Predictions of a model fitted to DFT for materials that may not exist.

[ML-r²SCAN] La3Mg3GaAu2 [P-62m]: shear elastic modulus = 24 GPa
[ML-r²SCAN] Tl3Pd6Pb2F19 [Imma] (remark: without LO-TO splitting): maximum zone-center phonon frequency (no LO-TO splitting) = 518 cm⁻¹
[ML-r2SCAN+U] BaNi2(VO4)2 [R-3, #148]: formation enthalpy = -2.3 eV/atom
[ML-r²SCAN] a-Si12.4Hf12.1Al7.1Zr3.9O58.7N5.8 (remark: a learned potential made the glass): total dielectric constant (electronic + ionic) = 11
[ML-HSE06] SrZnOSe [P2_12_12_1, #19], Dy_Sr center (remark: further charges may be stable; 4f levels left out): E(0/+) - E_VBM = 3.2 eV
[ML-r²SCAN] YAu5P [P4/mmm]: shear elastic modulus = 25 GPa
[ML-r²SCAN] MgBe3Ge4S8Cl8 [Cc, #9], temperature: 300: mean κ_lat at 300 K with no phonon–isotope scattering (r2SCAN phonon BTE) = 0.6 W/m-K
[ML-r2SCAN+rVV10 with HSE06 band edges] TiC(100)/1L MoSi2N4 contact (remark: this method failed a lab check): E_c − E_F at the interface = 0.8 eV
[ML-r²SCAN] Ti2Os4SnSi [P4/mmm, #123]: formation enthalpy = -0.5 eV/atom
[ML-r²SCAN] Tl in Ti at 750 K: grain boundary segregation free energy = -0.3 eV
[ML-r²SCAN] amorphous magnesium-silicon-tellurium-sulfur (39 at.% Mg, 23 at.% Si, 10 at.% Te and 28 at.% S) (remark: a learned potential made the glass): total dielectric constant (electronic + ionic) = 12
[ML-r²SCAN] Ba3P6O6N8 [P-3, #147]: m_e* = 1.3 m₀
[ML-r²SCAN] CsSrScSiS7 [I-42d, #122]: bulk modulus K = 31 GPa
[ML-r2SCAN+rVV10] Pnma Fe3C(010) on F-43m AlSb(100) (remark: this method failed a lab check): work per unit area to separate the interface into two free surfaces = 2.6 J/m^2
[ML-r2SCAN+rVV10] La(001)/ε-TaN-type TaN(10−11) interface (remark: this method failed a lab check): reversible work per unit area to separate the interface into two free surfaces = 2.9 J/m^2
[ML-r2SCAN+U] BiMnF6 [P2_1/m, #11], (021)-oriented surface, from the bulk band edges: VBM depth below vacuum = 7.7 eV